{"compound": "tetragonal Ca₂ZrSn₂", "space_group": "P4/mbm, #127", "method": "ML-r2SCAN", "predicted band gap with SOC [eV]": 0.00}
{"compound": "tetragonal Ti₄Ir₅Ga", "space_group": "P4/mmm, #123", "method": "ML-r2SCAN", "shear wave velocity [km/s]": 2.64}
{"compound": "monoclinic Mg₂ScO₂(BO₃)", "space_group": "P2/m, #10", "method": "ML-r2SCAN+SOC", "SOC-induced conduction-band spin splitting [meV]": 0.0}
{"compound": "Ag2AuSiSe4", "space_group": "I-42m", "method": "ML-r2SCAN", "predicted band gap with SOC [eV]": 0.00}
{"compound": "Mg3TeS3O15", "space_group": "R-3", "method": "ML-r2SCAN", "IR intensity of the most intense mode [km/mol]": 5102}
{"compound": "orthorhombic S₂O₃(PO₄)₂", "space_group": "Pnma, #62", "system": "nitrogen-for-oxygen substitution", "method": "ML-r2SCAN with HSE06 band edges", "remark": "further charges may be stable", "transition level ε(+1/0) measured down from the CBM [eV]": 6.62}
{"compound": "cubic PrNi₂", "space_group": "Fd3̄m, #227", "method": "ML-r2SCAN", "ε1 at 633 nm": -1.0}
{"compound": "Ta2Nb7Co6Pd3", "space_group": "Cm", "method": "ML-r2SCAN", "maximum integrated spin magnetization within an atomic sphere [μ_B]": 1.33}